# Properties predicted by machine learning

Ra3In2O6 (space group I4/mmm) by ML-r2SCAN shifted to the HSE06 gap → birefringence Δn at long wavelengths 0.047
triclinic C6H8Na2O11Se2 (space group No. 2) by ML-r2SCAN+rVV10 shifted to the HSE06 gap → birefringence Δn at long wavelengths 0.265